Values estimated by a neural network (not calculations).

- HfSiO₄(101)/TeO₂(110) interface: ML-r2SCAN+rVV10 with HSE06 band edges band offset VBM(HfSiO₄) − VBM(TeO₂) -0.67 eV
- Ca₂Cl₃CsI₃Rb (P1, no. 1): ML-r2SCAN+rVV10 formation energy per atom -2.23 eV atom⁻¹
- K2BeTe2 (Ibam): ML-r2SCAN+rVV10 conduction-band effective mass 0.77 m0
- IrSc₈ (P-3m1, no. 164): ML-GGA-PBEsol shear modulus μ 29.8 GPa